Estimates for ideal, clean interfaces

[ML-r2SCAN+rVV10] P63/mmc Ti(10-11) on P4/nmm ThOS(001) (remark: this method failed a lab check: work of separation): interfacial work of separation = 2.46 J/m2
[ML-r2SCAN+rVV10] orthorhombic InOF(100) on a monoclinic LuTaO4(010) substrate: interfacial work of separation = 1.09 J/m2